I4mm Pb₂ZrTiO₆ (110) [perovskite (100)] with a Fm3̄m ThSe (100) overlayer / ML-r2SCAN+rVV10 (remark: this method failed a lab check) / W_sep: 1.9 J/m^2